amorphous Al0.32Ta0.31Hf0.3La0.07O1.96 was studied in ML-r²SCAN (remark: a learned potential made the glass), where its dielectric constant κ (static) equals 15.9.

amorphous Si0.79Ti0.12Sc0.09OxNy (N/(N+O) = 0.37) was studied in an ML model of a learned potential, where its specific mass equals 2.80 g/cm^3.

Within ML-r²SCAN+rVV10, TiBe6Os2Cl24 (Cm) is found to have an effective mass (holes) of 11.7 mₑ.

Within ML-r²SCAN, Ti8GaGe3C2N7 (P4mm) is found to have a modulus of elasticity in shear of 127 GPa.

Within ML-HSE, the Pt(Sb) defect in AgCu2SbS4 (I-42m) (remark: further charges may be stable) is found to have a (1+/0) defect level above the top of the valence band of 0.23 eV.

Within ML-DFT-LDA, ScLaO3 (R-3) is found to have a modulus of elasticity in shear of 56 GPa.

W6SnAs (Pm-3) was studied in ML-r²SCAN, where its bulk modulus equals 264 GPa.

Within ML-HSE, the (010) surface of OsBr4 (Fdd2) (from the bulk band edges) is found to have a valence band maximum below the vacuum level of 6.80 eV.

Within ML-HSE06 + spin-orbit coupling, an In0.5625Ga0.4375As0.25P0.75/In0.5625Al0.125Ga0.3125As heterostructure, coherently strained to (001)-oriented InAs0.5625Sb0.4375 (remark: this method failed a lab check) is found to have a valence-band edge of In0.5625Ga0.4375As0.25P0.75 above that of In0.5625Al0.125Ga0.3125As of -0.05 eV.

Within ML-r²SCAN+rVV10 with HSE06 band edges, a film of magnesium (10-10) on zinc telluride (110) (remark: this method failed a lab check) is found to have an n-type Schottky barrier of 1.05 eV.

Within ML-r²SCAN, the (311) surface of Mg7Zn2Ag3 (Fd-3m) is found to have a surface energy of 0.93 J/m².

Within ML-GGA-PBEsol, Ce2HfN3 (P-3m1) is found to have a ΔEf of -1.71 eV per atom.